Estimated by a model fitted to DFT

crystal, functional, remark, work of separation [J/m²]
P212121 Ag2GeO3(011) on P212121 Ag2SiO3(011), surrogate r²SCAN+rVV10, -, 1.94
β′-NbRu(101)/c-BN(110), surrogate r²SCAN+rVV10, this method failed a lab check: work of separation, 2.77
hexagonal NbN(101̄0)/rock-salt KF(100), surrogate r²SCAN+rVV10, this method failed a lab check: work of separation, 0.43
hexagonal LiPd(101̄0)/orthorhombic Cu₃Sn(021), surrogate r²SCAN+rVV10, -, 2.99
body-centered tetragonal In(101)/cubic Mo₃Si(111), surrogate r²SCAN+rVV10, -, 3
delafossite PtCoO₂(0001)/orthorhombic ZrSi(001), surrogate r²SCAN+rVV10, -, 5.83
Pt(111) on N-ended TaN(11−21) (ε-TaN structure), surrogate r²SCAN+rVV10, "this method has passed no lab check, and failed one on pairs that react", 3.3
Cmcm Hf3AlN(001) on P-4m2 Ga2AsP(100) [zincblende (110)], surrogate r²SCAN+rVV10, this method failed a lab check: work of separation, 2.05
L10 NbIr(101)/trigonal GaPO₄(101̄0), surrogate r²SCAN+rVV10, this method failed a lab check: work of separation, 1.37
cubic TaC(100)/tetragonal AgGaS₂(110), surrogate r²SCAN+rVV10, this method failed a lab check: work of separation, 0.99
trigonal Er₂O₂Se(0001)/cubic BP(100), surrogate r²SCAN+rVV10, -, 1.91
rutile IrO₂(101)/cubic HfN(100), surrogate r²SCAN+rVV10, -, 4.48
hexagonal Mg(101̄0)/fcc Ni(100), surrogate r²SCAN+rVV10, -, 3.19
rhombohedral CuGaO₂(112̄0)/tetragonal ZnF₂(100), surrogate r²SCAN+rVV10, -, 1.18
rhombohedral Ni₃S₂(101̄1)/tetragonal ZrH₂(101), surrogate r²SCAN+rVV10, -, 1.85
Fm-3m Al(110) on P-3m1 CaMg2As2(10-11), surrogate r²SCAN+rVV10, this method failed a lab check: work of separation, 0.88